Predictions of a model fitted to DFT for materials that may not exist (not simulated directly).

Compound  Space group  Functional  Result
NiAu6Zn2  P-6  ML-r²SCAN  unscreened Drude plasma frequency ħω_p 6.30 eV
AlCu6O8Cl  Fm-3m  ML-r²SCAN  mean ε2 over 800–2500 nm (interband only, no Drude term) 7.4